Learned estimates of DFT results for materials that may not exist (not calculations).

Compound, Theory, Remark, φBn [eV]
γ′-Cu3Al (001)/cubic CaS (100) contact, ML-r²SCAN+rVV10 with HSE06 band edges, this method failed a lab check, 1.06
I4/mmm VNi3(001) on Fm-3m YN(100), ML-r²SCAN+rVV10 with HSE06 band edges, this method failed a lab check, -0.22
AlB2-type YSi2 (11-20)/orthorhombic BaNb2O6 (010) contact, ML-r²SCAN+rVV10 with HSE06 band edges, this method failed a lab check, 0.25
orthorhombic TiGe2 (111)/trigonal CaZn2P2 (0001) contact, ML-r²SCAN+rVV10 with HSE06 band edges, this method failed a lab check, 1.10
"hexagonal Cr2AlC (0001)/orthorhombic Sr2Si (100) contact, fit 3", ML-r²SCAN+rVV10 with HSE06 band edges, this method failed a lab check, 0.22
tetragonal TiAlN2 (001) [rock salt (100)]/cubic GeTe (111) contact, ML-r²SCAN+rVV10 with HSE06 band edges, this method failed a lab check, -0.01
"I4/mmm SrGa4(101) on P63/m Si3N4(10-10), fit 3", ML-r²SCAN+rVV10 with HSE06 band edges, this method failed a lab check, 3.53
C15 YNi2 (110)/cubic KBr (100) contact, ML-r²SCAN+rVV10 with HSE06 band edges, this method failed a lab check, 0.85